Estimates, from a fitted model

For each compound: ML-estimated heat conductivity [W/(m K)]; ML-estimated melting point [K]
Fe5Sm3O12: 4.8 1825
Tl2Eu6TeSb2O18: 2.5 1746
Y0.99Nd0.01VO4: 9 2083
Mn2CoSe5 (space group Cmcm, orthorhombic): 1.5 1089
CuCrTe2: 1.4 1161
Fe12P7Dy2: 3.7 1617
Bi2SeS2: 1.0 988
Mg0.9Be0.1Te: 3.6 1357